{"compound": "amorphous Si92Zr8 oxynitride with 55% N", "method": "ML-r²SCAN+rVV10", "remark": "a learned potential made the glass", "Young's modulus (Y) [GPa]": 168}
{"compound": "As2S3", "space_group": "C2/m", "method": "ML-r²SCAN+rVV10", "average LTC at 300 K excluding isotope scattering, from r2SCAN Boltzmann transport calculations [W/(m K)]": 1.8}
{"compound": "LuMnO5B", "space_group": "P-1", "system": "antisite Mn on the B sublattice", "method": "ML-r²SCAN with HSE06 band edges", "remark": "further charges may be stable", "(0/-1) acceptor level above the valence band [eV]": 2.6}
{"compound": "SnAu3", "space_group": "Pmmn", "system": "neutral Au vacancy, Au-rich", "method": "ML-r2SCAN", "ΔEf [eV]": 0.1}
{"compound": "Fe(110) on CaO(110)", "method": "ML-r²SCAN+rVV10 with HSE06 band edges", "Schottky barrier Φn [eV]": 1.8}
{"compound": "melt-quenched amorphous titanium-hydrogen (93 at.% Ti and 7 at.% H, 3.468 g/cm3)", "method": "ML-r²SCAN+rVV10", "remark": "a learned potential made the glass", "Young's modulus (Y) [GPa]": 227}
{"compound": "melt-quenched amorphous Al-Hf-P-O (cation ratio Al:Hf:P = 73:20:7)", "method": "ML-r²SCAN with HSE06's shift", "remark": "a learned potential made the glass; this method failed a lab check", "estimated Tauc-plot optical bandgap [eV]": 6.0}
{"compound": "CaGe2O5(011) surface", "space_group": "C2/c", "system": "from the bulk band edges", "method": "ML-HSE06", "ionization energy [eV]": 7.8}
{"compound": "junction between Al0.625Ga0.375As0.8125Sb0.1875 and InAlP (In content 75%) grown on In0.5625Al0.4375P(001)", "method": "ML-HSE06 + SOC", "remark": "this method failed a lab check", "conduction band discontinuity ΔEc (positive if higher in the second layer) [eV]": -0.2}
{"compound": "Ru9C6O5(11-23) surface", "space_group": "R-3c", "method": "ML-RPBE", "RPBE ΔE_ads(*H) [eV]": -0.6}
{"compound": "SrNaAs(121) surface", "space_group": "Pnma", "method": "ML-r²SCAN+rVV10", "surface energy γ [J/m2]": 0.8}
{"compound": "BaLa5Y4Ge2Pd5", "space_group": "P-4", "method": "ML-r2SCAN", "G-modulus [GPa]": 18}
{"compound": "BaHf on an amorphous HfO2 substrate, with 7 interfacial O atoms per nm²", "method": "ML-r2SCAN", "remark": "a learned potential made the glass", "unrelaxed interfacial separation energy per unit area [J/m2]": 2.8}
{"compound": "Ta(110) on LaOCl(001) (matlockite structure)", "method": "ML-r²SCAN+rVV10", "remark": "this method failed a lab check", "work of separation [J/m2]": 0.7}
{"compound": "In4Al2S9", "space_group": "Cmc21", "system": "(010) surface", "method": "an ML model of the study of adsorption in HSE06 (starting from r²SCAN's structures)", "CH3 adsorption energy (HSE06) [eV]": 1.4}
{"compound": "Ti with H in solid solution (650 K)", "method": "ML-r2SCAN", "grain boundary segregation free energy [eV]": 0.0}
{"compound": "amorphous Sn39Al23Zn20In18 oxide", "method": "ML-r2SCAN", "remark": "a learned potential made the glass", "εs": 14}
{"compound": "Ni3Fe2V3MnO15", "space_group": "Imma", "method": "ML-r²SCAN+U and HSE06", "static dielectric constant κ": 13}
{"compound": "CuPd(110) on MgF2(100)", "method": "ML-r²SCAN+rVV10 with HSE06 band edges", "Schottky barrier Φn [eV]": 3.0}
{"compound": "PdV2Ti(110) surface", "space_group": "P42/mmc", "method": "ML-r2SCAN", "electron work function [eV]": 3.9}
{"compound": "MoTi19Y2O36", "space_group": "P21", "method": "ML-r²SCAN+U and HSE06", "static dielectric constant κ": 24}
{"compound": "GdB2O5H", "space_group": "P21/c", "system": "substitutional Ga impurity at the H site, in the growth that favours it most", "method": "ML-r²SCAN with HSE06 band edges", "remark": "further charges may be stable", "defect formation energy at mid-gap [eV]": 2.1}
{"compound": "cubic Cu3Au(111) deposited on cubic spinel ZnAl2S4(100)", "method": "ML-r²SCAN+rVV10 with HSE06 band edges", "remark": "this method failed a lab check", "Schottky barrier Φn [eV]": 1.1}
{"compound": "CaGe2B6(11-20) surface", "space_group": "R3m", "system": "from the bulk band edges", "method": "ML-HSE06", "ionization energy [eV]": 5.1}